Source of all values: a machine-learned model estimating the named method's output, not calculations or measurements. Some random noise has been added.

System: a Cr–Pd defect pair (Crᵢ–Pd_{B}) in c-BN; functional: ML-estimated HSE06; binding energy of the complex for neutral defects (positive if bound): 2.4 eV.
Estimated Eb for neutral defects (positive means attraction) for a Na–Zn defect pair (Na_Si–Zn_Si) in zinc-blende GeSi (F4̄3m, ordered arrangement of the alloy atoms) (ML-estimated HSE06): 1.02 eV.
For a vacancy–Hf defect pair (V$_\text{N}$–Hf$_\text{i}$) in BN (F$\bar{4}$3m, no. 216), the pairing energy (isolated defects minus complex) for neutral pair from neutral constituents expected from ML-estimated HSE06 is about 6.9 eV.
The ML-estimated r²SCAN data give the dopant segregation energy (positive if the dopant prefers the semiconductor interior to every interface site) for a substitutional arsenic atom at the interface of IrSn on silicon(100) (remark: an idealized interface) as -0.7 eV.
The entry for a complex of Ga incorporated on the Si sublattice and Ni incorporated on the Si sublattice in zinc-blende Si0.5Ge0.5 (alloy with ordered site occupancy) records the ML-estimated HSE06 binding energy Eb (neutral defects, positive if bound) as 0.2 eV.
For the complex binding energy (positive means attraction) for neutral pair from neutral constituents for a nickel-for-silicon substitution paired with a vanadium-for-silicon substitution in 4H-carborundum (P63mc, No. 186), the ML-estimated HSE06 value is 2.8 eV.
With the ML-estimated r²SCAN functional, the interfacial dopant segregation energy for the F_i defect at the plane of contact between platinum digermanide (CaCl2 type) and silicon(100) (remark: an idealized interface) works out to -0.57 eV.
Checked the ML-estimated r²SCAN segregation energy (final minus initial energy as the dopant leaves the semiconductor interior for the best interface site) for substitutional boron at the SiGe(100) face beneath a layer of pentavanadium trisilicide (remark: an idealized interface) and got about -1.7 eV.
For the ruthenium(0001)/Zr-terminated zirconium diboride (0001) interface with 6.4e14 magnesium atoms per square centimetre (remark: not checked against measurements), the ML-estimated r²SCAN work of separation (relaxed, with the impurity staying on whichever surface gives the lower energy) is 1.82 J m⁻².
For niobium at an interstitial site at the interface of calcium (fcc) on germanium(100) (remark: an idealized interface), we find the ML-estimated r²SCAN segregation energy (dopant energy at the best interface site minus that inside the semiconductor) to be about -1.7 eV.
